Estimated by a model fitted to DFT

Ga₂O₃(100) [C2/m] on NdRhO₃(011) [Pnma]; surrogate r2SCAN+rVV10; work of separation W_sep: 1.36 J m-2
Fm-3m Fe3Al(100) on Cmcm CaAg(001); surrogate r2SCAN+rVV10; work of separation W_sep: 2.01 J m-2
YGe(001) [Cmcm] on TbAs(100) [Fm3̄m]; surrogate r2SCAN+rVV10; work of separation W_sep: 1.27 J m-2
Pm-3m NbIr3(111) on Pnna SnWO4(010); surrogate r2SCAN+rVV10 (remark: this method failed a lab check: work of separation); work of separation W_sep: 1.46 J m-2
W(110) [Im3̄m] on NbB(001) [Cmcm]; surrogate r2SCAN+rVV10; work of separation W_sep: 5.25 J m-2
CaAg(010) [Cmcm] on TaNi₃(010) [Pmmn]; surrogate r2SCAN+rVV10; work of separation W_sep: 2.71 J m-2
LaCd(110) [Pm3̄m] on Li₂S(110) [Fm3̄m]; surrogate r2SCAN+rVV10 (remark: this method failed a lab check: work of separation); work of separation W_sep: 1.07 J m-2
P-31c Ti6O(0001) on P63mc CdSe(0001)A; surrogate r2SCAN+rVV10 (remark: this method failed a lab check: work of separation); work of separation W_sep: 2.53 J m-2
HfSi(210) (FeB type)–La(111) interface; surrogate r2SCAN+rVV10 (remark: this method has passed no lab check, and failed one on pairs that react); work of separation W_sep: 2.39 J m-2
R-3c Al2O3(0001) on R-3m Sr3V2O8(0001); surrogate r2SCAN+rVV10; work of separation W_sep: 1.94 J m-2
Cmcm V2B3(010) on Pnma Cr3C2(001); surrogate r2SCAN+rVV10; work of separation W_sep: 4.86 J m-2
Pm-3m BaMoO3(111) on Fm-3m NaBr(100); surrogate r2SCAN+rVV10 (remark: this method failed a lab check: work of separation); work of separation W_sep: 0.44 J m-2
V-terminated V₃Si(111) (A15 type)–Re(0001) interface; surrogate r2SCAN+rVV10 (remark: this method has passed no lab check, and failed one on pairs that react); work of separation W_sep: 5.16 J m-2
Si(111) [Fd3̄m] on Ca₂GeO₄(100) [Pnma]; surrogate r2SCAN+rVV10; work of separation W_sep: 1.07 J m-2
Pbca PdS2(001) on R-3m NaYS2(10-14); surrogate r2SCAN+rVV10; work of separation W_sep: 0.58 J m-2
Na(110) [Im3̄m] on Ir₂Si(100) [Pnma]; surrogate r2SCAN+rVV10; work of separation W_sep: 1.89 J m-2
HoTl(110) [Pm3̄m] on Mo₂B(001) [I4/mcm]; surrogate r2SCAN+rVV10; work of separation W_sep: 3.3 J m-2
GaAs(100) [F4̄3m] on InGaAs₂(001) [P4̄m2] [zincblende (100)]; surrogate r2SCAN+rVV10; work of separation W_sep: 1.93 J m-2
Hf₂S(0001) [P6₃/mmc] on Na₂O(111) [Fm3̄m]; surrogate r2SCAN+rVV10 (remark: this method failed a lab check: work of separation); work of separation W_sep: 0.62 J m-2
NiS(101̄1) [R3m] on TiAl(110) [P4/mmm]; surrogate r2SCAN+rVV10; work of separation W_sep: 3.1 J m-2
Ta₆S(101̄) [C2/c] on W(110) [Im3̄m]; surrogate r2SCAN+rVV10; work of separation W_sep: 4.77 J m-2
ThNi₂(0001) [P6/mmm] on LiTl(100) [Pm3̄m]; surrogate r2SCAN+rVV10; work of separation W_sep: 2.29 J m-2
Si₃Ge(112) [P4̄m2] [diamond structure (110)] on ErNiSb(110) [F4̄3m]; surrogate r2SCAN+rVV10; work of separation W_sep: 2.19 J m-2
GaGeTe(0001) [R3̄m] on CsS(010) [Immm]; surrogate r2SCAN+rVV10; work of separation W_sep: 0.2 J m-2